| Formula | Space group | Functional | Remark | Minimum lattice thermal conductivity [W/(m K)] |
|---|---|---|---|---|
| AlYSr2S5 | #1 | ML-r2SCAN | - | 0.705 |
| Pd2CsSb | #129 | ML-r2SCAN | probably metallic, and in good metals electrons carry most of the heat | 0.296 |
| Pt3Ni4Ge | #25 | ML-r2SCAN | probably metallic, and in good metals electrons carry most of the heat | 0.90 |
| Ca5Ga2Ti3Mg | P-6m2 | ML-r2SCAN | probably metallic, and in good metals electrons carry most of the heat | 0.638 |
| ordered Ba0.5Sr0.5LaSe2 | #156 | ML-r²SCAN+rVV10 | probably metallic, and in good metals electrons carry most of the heat | 0.503 |
| SnCoSr | #129 | ML-r²SCAN+rVV10 | probably metallic, and in good metals electrons carry most of the heat | 0.522 |
| Ca3Ir2Y2 | #12 | ML-r2SCAN | probably metallic, and in good metals electrons carry most of the heat | 0.465 |
| Ca4TeSe3 | C2/m | ML-r²SCAN+rVV10 | - | 0.656 |
| CaLaCu2 | Amm2 | ML-r2SCAN | probably metallic, and in good metals electrons carry most of the heat | 0.439 |
| Mn7Fe6Ge3Mo2C4 | #12 | ML-r2SCAN | probably metallic, and in good metals electrons carry most of the heat | 1.31 |
| Ga4Pt3PdHo2 | #115 | ML-r2SCAN | probably metallic, and in good metals electrons carry most of the heat | 0.535 |
| RuLaBa2O6 | #215 | ML-r²SCAN+U | - | 0.96 |